Values estimated by a neural network for real and hypothetical materials.

When Cs2NaBBr6 (space group #164) is calculated with ML-r2SCAN+rVV10, the hole mass is 2.25 m_e.
We ran ML-r²SCAN on Nb<sub>4</sub>N<sub>3</sub> (space group C2/m, monoclinic) and found that its plasma frequency is 4.19 eV.
We ran ML-r2SCAN+rVV10 on Sr<sub>2</sub>SbCl (space group I4<sub>1</sub>/amd, tetragonal) and found that its electron effective mass is 0.37 electron masses.
When O19H15N2As (space group P-1) is calculated with ML-r2SCAN+rVV10, the electron effective mass is 17.9 electron masses.
When CaAg<sub>2</sub>Zn<sub>2</sub> (space group I4/mmm, tetragonal) is calculated with ML-r²SCAN, the shear modulus is 14.1 GPa.
When Sr<sub>57</sub>Se<sub>23</sub>Te<sub>20</sub> glass is calculated with ML-r²SCAN (remark: a learned potential made the glass), the static dielectric constant is 14.8.
We ran ML-r2SCAN on a learned potential's paths on Mg vacancy diffusion in Mg<sub>3</sub>SeS<sub>4</sub> (space group P6<sub>3</sub>mc, hexagonal) (ion charge: 2, path: the easiest) and found that its migration barrier is 0.79 eV.
When the Au(100)/TiPtSn(110) interface is calculated with ML-r2SCAN+rVV10 with HSE06 band edges (remark: this method failed a lab check), the electron barrier is 0.75 eV.